hexagonal Nb2RuAl3 (P63/mmc, No. 194) / ML-DFT (r2SCAN) / electron-phonon resistivity at 300 K: 46.4 μΩ-cm